A fitted model's guesses for real and hypothetical materials (not calculations)

orthorhombic Mo₆TiSe₈ in Cmce, No. 64
functional: ML-r²SCAN
density: 6.6 g/cm³